None of the values below was calculated or measured; each is a machine-learned estimate of what the named method would yield. Some random noise has been added.

With ML-estimated DFT (r2SCAN), the segregation energy (dopant energy at the best interface site minus that inside the semiconductor) for an extra chlorine atom between lattice sites at the boundary between SiGe₃(001) and a film of a-SiO₂ (remark: an idealized interface; a learned potential made the glass) is -2.7 eV.
With the ML-estimated DFT (r2SCAN) functional, the minimum segregation energy (interface minus semiconductor interior, at the most favourable site) for germanium on a host lattice site at the interface of Pt₃Pb (relaxed from COD 1523554) on Si(001) (remark: an idealized interface) works out to -0.2 eV.
Based on ML-estimated hybrid DFT (HSE06), the binding energy (> 0 is attractive) for neutral pair from neutral constituents for the C self-interstitial complexed with Mo at the Si position (C_i–Mo_Si) in 4H-SiC (P6_3mc, No. 186) is estimated at 1.96 eV.
Entry for an overlayer of Nb(110) on tetragonal zirconia-type ZrO₂(101) with fluorine at a coverage of 0.33 ML at the buried interface (remark: this method failed a lab check: a work of adhesion's change between two substrates): ML-estimated r2SCAN+rVV10 relaxed film-substrate work of separation = 1.4 J m⁻².
The ML-estimated r2SCAN+rVV10 number for the interfacial work of separation of the interface between TiN(001) and Nb₂O₅(111) containing 12.9 oxygen atoms per square nanometre (remark: this method failed a lab check: a work of adhesion's change between two substrates) is 0.2 J m⁻².
